Rough figures, taken from calculations and perturbed at random

* monoclinic ZrO2 [P21/c], N on O's site next to Ta on Zr's site: approximate HSE06 binding energy (positive if they attract) (Fermi level at mid-gap) 0.29 eV
* alpha-Al2O3 [R-3c], Ge on Al's site next to Ge on Al's site: approximate HSE06 binding energy (positive if they attract) (Fermi level at the valence band's top) -0.34 eV
* 4H-carborundum, gallium substituting for silicon paired with an interstitial oxygen atom: approximate HSE06 binding energy (positive if they attract) (Fermi level at the valence band's top) 1.38 eV
* diamond cubic elemental silicon [Fd-3m, cubic], substitutional germanium atom paired with an interstitial fluorine atom: approximate HSE06 binding energy (positive if they attract) (Ge_Si(0) + F_i(-1) → Ge_Si–F_i(-1)) 0.3 eV